Predictions of a model fitted to DFT for materials that may not exist:

ML-r²SCAN gives nickel zinc sulfide (Ni6Zn2S) (#225) a ħω_p of 2.81 eV. ML-r²SCAN predicts that TaCrNiRh intermetallic (#47) has a ħω_p of 4.47 eV. ML-r²SCAN+D3 predicts that a-Sn39As14Te14Se33 (remark: a learned potential made the glass) has an estimated E_gap (excl. tail states) of 1.25 eV. ML-r²SCAN+U predicts that KCrPO6 (#149) has a conduction-band effective mass of 4.2 m_0. ML-r²SCAN+rVV10 with HSE06 band edges predicts that the point defect As_Se in bismuth selenide (Bi2Se3) (#166) (growth conditions giving the lowest defect formation energy) (remark: further charges may be stable) has an energy of defect formation with the Fermi level at the gap centre of 0.62 eV. ML-r²SCAN predicts that a-(SiO2)0.582(Y2O3)0.241(La2O3)0.177 (remark: a learned potential made the glass) has an estimated energy gap including band tails of 4.50 eV. ML-HSE06 with spin–orbit coupling predicts that the interface of InGaP (75% In) with In0.875Ga0.125As0.1875P0.8125 grown on InP(001) (remark: this method failed a lab check) has a band offset VBM(In0.75Ga0.25P) − VBM(In0.875Ga0.125As0.1875P0.8125) of -0.03 eV. ML-HSE06 with spin–orbit coupling gives In0.3125Ga0.6875Sb/InAs0.625P0.375 on In0.8125Ga0.1875As(110) (remark: this method failed a lab check) a band offset CBM(InAs0.625P0.375) − CBM(In0.3125Ga0.6875Sb) of -0.64 eV. ML-r²SCAN gives the point defect V_O⁰ in thallium yttrium oxide (Tl8Y8O27) (#115) (in the oxygen-rich limit) a defect formation energy of -0.26 eV. ML-r²SCAN+rVV10 predicts that CsCl-type PrCd (100)/tetragonal BaTe3 (100) (remark: this method failed a lab check) has an ideal work of separation of 2.83 J/m2. ML-r²SCAN+rVV10 gives monolayer Sb2Te3 on WSi2(110) an unrelaxed work of separation W_sep of 1.38 J/m2. ML-HSE predicts that sodium yttrium bismuth selenide (Na3Y2BiSe6) (#71) has an estimated electronic band gap of 2.90 eV. ML-r²SCAN+rVV10 gives cubic TiW (110) [bcc (110)]/tetragonal LuPO4 (100) (remark: this method failed a lab check) an ideal work of separation of 1.42 J/m2. ML-r²SCAN predicts that Sr3Hf5V10Ni2O40 (#41) has a conduction-band effective mass of 4.5 m_0. ML-HSE06 on a learned potential's paths predicts that F migration by the vacancy mechanism in Sr15Sb9ClF2 (P1) (charge: -1, path: the easiest) has an Em of 2.06 eV. ML-r²SCAN on a learned potential's paths gives Ca vacancy diffusion in calcium hafnium oxide (CaHfO3) (#99) (ion charge: 2, path: the easiest) an Em of 1.87 eV. ML-r²SCAN predicts that Ta3Pd4Ag (Im-3m) has a formation enthalpy of -0.13 eV atom⁻¹. ML-r²SCAN predicts that NbCrN on 4H-SiC (000-1) has an interfacial energy γ of 0.49 J/m2. ML-r²SCAN predicts that the Ga–Sr antisite pair in strontium gallium oxide (SrGa2O4) (#62) (charge: 0) has a formation energy of a close antisite pair of 3.28 eV. ML-PBEsol+U predicts that zirconium titanium tin oxide (ZrTi2SnO8) (#15) has a low-frequency dielectric constant of 34.4. ML-r²SCAN gives Hf4Sc4SnBi2As (#216) an electrical resistivity at 300 K of 97 μΩ cm. ML-r²SCAN+rVV10 with HSE06 band edges gives the orthorhombic Te2SO7 (110)/palmierite-type Sr3V2O8 (0001) heterojunction a band offset VBM(Te2SO7) − VBM(Sr3V2O8) of -0.52 eV. ML-GGA-PBEsol gives the (112) surface plane of zirconium titanium nitride (Zr3TiN4) (#139) an E_vac − EF of 2.60 eV. ML-r²SCAN gives HfMoPd6 intermetallic (#187) an estimated electronic band gap of 0.00 eV.